formula & space group & case & functional & remark & result \\
\hline
amorphous Al59Si41 oxynitride with 24% N & - & - & ML-r2SCAN+rVV10 & a learned potential made the glass & mass density 2.92 g/cm^3 \\
Na3ZnB5O10 & C2/m & - & ML-GW (G0W0@r2SCAN) & - & predicted energy band gap 7.76 eV \\
Tb3Lu2Bi10Br5O20 & P4/mmm & - & ML-DFT-HSE06 & - & electronic dielectric constant 5.22 \\
monolayer BiOCl on PdTe2 & - & - & ML-r2SCAN+rVV10 & - & work of separation without relaxation 0.22 J/m2 \\
Cd$_{0.5}$Hg$_{0.5}$Se/Al$_{0.6875}$Ga$_{0.3125}$As$_{0.25}$Sb$_{0.75}$ heterojunction on a (110) InAs substrate & - & - & ML-HSE06 + spin-orbit coupling & this method failed a lab check & E$_c$(Al$_{0.6875}$Ga$_{0.3125}$As$_{0.25}$Sb$_{0.75}$) - E$_c$(Hg$_{0.5}$Cd$_{0.5}$Se) 1.52 eV \\
Ag$_5$F$_{24}$Li$_6$Mn$_4$ & C2/m & - & ML-r2SCAN+U and HSE06 & - & electronic dielectric constant 2.59 \\
MnMoRu$_3$Ta$_4$V$_3$ (010) surface & Pmm2 & - & ML-DFT-r2SCAN & - & surface energy per unit area 2.90 J/m2 \\
In2GeS3 & P-1 & neutral S vacancy, S-rich & ML-r2SCAN+rVV10 & - & defect formation energy 1.81 eV \\
GaMo$_2$NaO$_8$ (100) surface & P4/nnc & - & ML-DFT-r2SCAN & - & ionization energy 8.33 eV \\
GeIr$_7$ & Fm$\bar{3}$m & - & ML-DFT-r2SCAN & - & predicted energy band gap 0.00 eV \\
O$_2$Pu$_3$Re & Cmmm & - & ML-DFT-HSE06 & - & predicted energy band gap 0.00 eV \\
tetragonal CuAl$_2$(211)/rhombohedral KLaS$_2$(10$\bar{1}$4) & - & - & ML-r2SCAN+rVV10 with HSE06 band edges & this method failed a lab check & electron Schottky barrier 0.78 eV \\
InPd$_{10}$Si$_{12}$Sr$_3$ (001) surface & C2/m & - & ML-DFT-r2SCAN & - & surface energy per unit area 0.99 J/m2 \\
AgPdZr$_2$ (001) surface & P4/mmm & - & ML-DFT-r2SCAN & - & work function Φ 4.19 eV \\
NO$_3$Ti$_4$ & R$\bar{3}$m & - & ML-DFT-r2SCAN & - & room-temperature resistivity 75 μΩ cm \\
amorphous Hf-La-Ta-Si-O (cation ratio Hf:La:Ta:Si = 52:37:6:5) & - & - & ML-r2SCAN+rVV10 & a learned potential made the glass & Young's modulus E 108 GPa \\
LuRh3B & Pm-3m & (110) surface & ML-r2SCAN+rVV10 & - & work function Φ 4.22 eV \\
amorphous Ge35Sb5Se38Te22 & - & - & ML-r2SCAN+rVV10 & a learned potential made the glass & mass density 4.90 g/cm^3 \\
film of tetragonal Zn$_3$P$_2$(100) on trigonal TiS$_2$(0001) & - & - & ML-r2SCAN+rVV10 & this method failed a lab check & work of separation W$_{sep}$ 0.56 J/m2 \\
amorphous Ca0.7Si0.3O1.11N0.12 on GaN & - & - & ML-r2SCAN with hybrid band edges & a learned potential made the glass; this method failed a lab check & conduction-edge offset (Ca$_{0.7}$Si$_{0.3}$O$_{1.11}$N$_{0.12}$ relative to GaN) 1.81 eV \\
Sc$_3$Zr$_2$ & C2/m & - & ML-DFT-r2SCAN & - & shear modulus μ 38.1 GPa \\
Cr$_2$FeLiO$_8$VZn (001) surface & C2/m & - & ML-RPBE & - & adsorption energy of atomic hydrogen at the GGA-RPBE level -0.40 eV \\
Ir(111)/LaAlO$_3$(11$\bar{2}$0) interface & - & - & ML-r2SCAN+rVV10 & this method failed a lab check & work of separation W$_{sep}$ 1.36 J/m2 \\
tetragonal Ag$_2$BaGeS$_4$(001) on a cubic Sc$_2$O$_3$(100) substrate & - & - & ML-r2SCAN+rVV10 with HSE06 band edges & - & E$_v$(Ag$_2$BaGeS$_4$) - E$_v$(Sc$_2$O$_3$) 2.56 eV \\
RbUO3Br & P-1 & - & ML-DFT-r2SCAN & without LO-TO splitting & highest phonon wavenumber at q = 0 (without LO–TO splitting) 834 cm-1 \\
BPSi$_2$ & I$\bar{4}$2d & interstitial phosphorus (P$_{i}$) diffusion, path: the easiest & ML-r2SCAN on a learned potential's paths & - & migration energy 0.85 eV \\
B$_2$SbTi$_2$ (01$\bar{1}$5) surface & R$\bar{3}$m & - & ML-DFT-r2SCAN & - & work function Φ 4.31 eV \\
amorphous La49Ti29Sc12Zr10 oxide & - & - & ML-r2SCAN+rVV10 & a learned potential made the glass & Young's modulus E 99 GPa \\
BiO$_6$SrTa & P$\bar{3}$1c & - & ML-r2SCANh & - & predicted energy band gap 3.12 eV \\
film of fcc Al(100) on orthorhombic ScAlO$_3$(100) & - & - & ML-r2SCAN+rVV10 & this method failed a lab check & work of separation W$_{sep}$ 1.23 J/m2 \\
AuHf$_2$Zn & P4/mmm & - & ML-DFT-r2SCAN & - & predicted energy band gap 0.00 eV \\
C$_4$H$_9$NO$_2$S & P$\bar{1}$ & - & ML-r2SCAN+rVV10 & - & E$_{form}$ -0.35 eV/atom \\